Estimates for ideal, clean interfaces

{"compound": "cubic AuZn(111)/trigonal PtSe2(0001)", "method": "ML-estimated r2SCAN+rVV10", "ideal work of separation (W_sep) [J/m²]": 0.95}
{"compound": "cubic YSe(100)/orthorhombic V2B3(111)", "method": "ML-estimated r2SCAN+rVV10", "ideal work of separation (W_sep) [J/m²]": 2.12}
{"compound": "tetragonal Pa(110)/rhombohedral In6WO12(0001)", "method": "ML-estimated r2SCAN+rVV10", "remark": "this method failed a lab check: work of separation", "ideal work of separation (W_sep) [J/m²]": 4.18}
{"compound": "tetragonal GeO2(110)/cubic RbAu(110)", "method": "ML-estimated r2SCAN+rVV10", "ideal work of separation (W_sep) [J/m²]": 0.74}
{"compound": "P63/mmc Ru(10-10) on R-3m TlSbTe2(0001)", "method": "ML-estimated r2SCAN+rVV10", "remark": "this method failed a lab check: work of separation", "ideal work of separation (W_sep) [J/m²]": 1.33}
{"compound": "Fm-3m Pt(100) on I-42m Cu2WS4(001)", "method": "ML-estimated r2SCAN+rVV10", "remark": "this method failed a lab check: work of separation", "ideal work of separation (W_sep) [J/m²]": 1.64}
{"compound": "tetragonal FePd(101)/hexagonal Si3N4(10-10)", "method": "ML-estimated r2SCAN+rVV10", "remark": "this method failed a lab check: work of separation", "ideal work of separation (W_sep) [J/m²]": 2.46}
{"compound": "orthorhombic CaAg(010)/rhombohedral Ni3S2(01-12)", "method": "ML-estimated r2SCAN+rVV10", "ideal work of separation (W_sep) [J/m²]": 2.18}
{"compound": "hexagonal Zr(0001)/rhombohedral Sb2Te3(0001)", "method": "ML-estimated r2SCAN+rVV10", "remark": "this method failed a lab check: work of separation", "ideal work of separation (W_sep) [J/m²]": 1.97}
{"compound": "hexagonal Ru(10-10)/trigonal MgI2(0001)", "method": "ML-estimated r2SCAN+rVV10", "remark": "this method failed a lab check: work of separation", "ideal work of separation (W_sep) [J/m²]": 0.54}
{"compound": "Fd-3m NdMg2(110) on P213 FeSi(110)", "method": "ML-estimated r2SCAN+rVV10", "remark": "this method failed a lab check: work of separation", "ideal work of separation (W_sep) [J/m²]": 3.01}
{"compound": "orthorhombic Cu3PSe4(010)/hexagonal ZnS(10-10) [4H polytype]", "method": "ML-estimated r2SCAN+rVV10", "ideal work of separation (W_sep) [J/m²]": 0.55}